# Estimates from a network trained on simulations for possibly hypothetical materials

When an isolated Ir solute atom in cubic Sb (Fm-3m) is calculated with ML-r2SCAN, the heat of solution ΔH<sub>sol</sub> from the pure element is 0.07 eV.
When a dilute S solute on C's site in C (P63/mmc) is calculated with ML-r2SCAN+rVV10, the heat of solution ΔH<sub>sol</sub> from the pure element is 2.64 eV.
We ran ML-r2SCAN on an isolated Ca solute atom in cubic P (Fm-3m) and found that its heat of solution ΔH<sub>sol</sub> from the pure element is -1.47 eV.
When an isolated Se solute atom in Mo is calculated with ML-r2SCAN, the heat of solution ΔH<sub>sol</sub> from the pure element is 1.50 eV.